Surrogate-model predictions

orthorhombic Hf3AlN (001)/tetragonal Pd4S (100) junction / ML-estimated r2SCAN+rVV10 / ideal work of separation (W_sep) 4.69 J m⁻²
Cmcm KCuO2(010) on Pm-3m BaSnO3(100) / ML-estimated r2SCAN+rVV10 / ideal work of separation (W_sep) 0.89 J m⁻²
P6/mmm SrPd5(10-10) on Pm-3m YbHg(100) / ML-estimated r2SCAN+rVV10 / ideal work of separation (W_sep) 3.71 J m⁻²
tetragonal WSi2 (001)/tetragonal MoSi2 (101) junction / ML-estimated r2SCAN+rVV10 / ideal work of separation (W_sep) 3.22 J m⁻²
hexagonal Ti2GaC (0001)/cubic Laves phase YPt2 (110) junction / ML-estimated r2SCAN+rVV10 / ideal work of separation (W_sep) 4.38 J m⁻²
P63/mmc Ru(10-11) on Pmmn Ag3Sn(100) / ML-estimated r2SCAN+rVV10 / ideal work of separation (W_sep) 3.29 J m⁻²
Im-3m W(110) on Fm-3m RbBr(110) / ML-estimated r2SCAN+rVV10 (remark: this method failed a lab check: work of separation) / ideal work of separation (W_sep) 0.47 J m⁻²
face-centered cubic Rh (111)/tetragonal Mo2B (211) junction / ML-estimated r2SCAN+rVV10 / ideal work of separation (W_sep) 5.45 J m⁻²
P6/mmm NbAu2(11-20) on Fd-3m C(100) / ML-estimated r2SCAN+rVV10 (remark: this method failed a lab check: work of separation) / ideal work of separation (W_sep) 3.29 J m⁻²
orthorhombic Ag2GeO3 (010)/cubic BaSnO3 (110) junction / ML-estimated r2SCAN+rVV10 / ideal work of separation (W_sep) 1.45 J m⁻²
Pm-3m TlCl(110) on I-42m Cu2ZnGeSe4(001) / ML-estimated r2SCAN+rVV10 / ideal work of separation (W_sep) 0.51 J m⁻²
I41/amd Sn(110) on Fm-3m InTe(111) / ML-estimated r2SCAN+rVV10 / ideal work of separation (W_sep) 0.84 J m⁻²
cubic YB12 (111)/body-centered cubic Mo (111) junction / ML-estimated r2SCAN+rVV10 / ideal work of separation (W_sep) 5.09 J m⁻²
tetragonal Nb3B2 (100)/tetragonal Ni3P (110) junction / ML-estimated r2SCAN+rVV10 / ideal work of separation (W_sep) 3.81 J m⁻²
tetragonal NbP (001)/hexagonal Zr (10-10) junction / ML-estimated r2SCAN+rVV10 / ideal work of separation (W_sep) 4.45 J m⁻²
rhombohedral CdCN2 (01-12)/orthorhombic BaCO3 (100) junction / ML-estimated r2SCAN+rVV10 / ideal work of separation (W_sep) 0.58 J m⁻²
P21/c Sr2B2O5(100) on I-42d CuAlS2(101) / ML-estimated r2SCAN+rVV10 / ideal work of separation (W_sep) 1.62 J m⁻²
R-3m PtCoO2(0001) on Fm-3m PaAs(100) / ML-estimated r2SCAN+rVV10 / ideal work of separation (W_sep) 5.26 J m⁻²
body-centered cubic V (110)/hexagonal NbSi2 (0001) junction / ML-estimated r2SCAN+rVV10 / ideal work of separation (W_sep) 5.35 J m⁻²
hexagonal Hf5Si3 (10-11)/rhombohedral KDyS2 (10-14) junction / ML-estimated r2SCAN+rVV10 (remark: this method failed a lab check: work of separation) / ideal work of separation (W_sep) 1.45 J m⁻²
Al (111) on top of LaScO3 (001) / ML-estimated r2SCAN+rVV10 (remark: this method failed a lab check: a work of adhesion's change between two substrates) / separation work 1.28 J m⁻²
tetragonal Ta3B2 (110)/rhombohedral GaBO3 (10-11) junction / ML-estimated r2SCAN+rVV10 (remark: this method failed a lab check: work of separation) / ideal work of separation (W_sep) 2.53 J m⁻²
TiSi2 (001) [Fddd]/rhombohedral Sb2Te2Se (0001) junction / ML-estimated r2SCAN+rVV10 (remark: this method failed a lab check: work of separation) / ideal work of separation (W_sep) 0.74 J m⁻²
orthorhombic BaPd (010)/cubic CoAl (110) junction / ML-estimated r2SCAN+rVV10 / ideal work of separation (W_sep) 1.55 J m⁻²
I4/mmm PbF4(001) on Cmcm CaSO4(010) / ML-estimated r2SCAN+rVV10 / ideal work of separation (W_sep) 0.27 J m⁻²
face-centered cubic Ni (100)/hexagonal MoSe2 (0001) junction / ML-estimated r2SCAN+rVV10 (remark: this method failed a lab check: work of separation) / ideal work of separation (W_sep) 1.52 J m⁻²
hexagonal Nb5N6 (10-12)/orthorhombic Pd7Se4 (010) junction / ML-estimated r2SCAN+rVV10 / ideal work of separation (W_sep) 2.2 J m⁻²
Pnma LaRhO3(110) on R-3c LaAlO3(0001) / ML-estimated r2SCAN+rVV10 / ideal work of separation (W_sep) 2.13 J m⁻²
Fe (110) on top of Ta2C (0001) / ML-estimated r2SCAN+rVV10 (remark: this method has passed no lab check, and failed one on pairs that react) / separation work 5.47 J m⁻²
R-3m PdCoO2(0001) on P63/mmc Ti2GaC(0001) / ML-estimated r2SCAN+rVV10 / ideal work of separation (W_sep) 7.02 J m⁻²
Mg (0001) on top of Ta-terminated Ta2N (10−11) / ML-estimated r2SCAN+rVV10 (remark: this method has passed no lab check, and failed one on pairs that react) / separation work 2.84 J m⁻²
Pd (111) on top of B-terminated ScB2 (0001) / ML-estimated r2SCAN+rVV10 (remark: this method has passed no lab check, and failed one on pairs that react) / separation work 4.68 J m⁻²